Estimated by a model fitted to DFT

Task: estimate the ML-HSE result for the Li_Hf–Y_Hf complex in monoclinic HfO2.
Answer: pair binding energy for Fermi level at the host's own trapped hole's level (energy released on pairing) 0.83 eV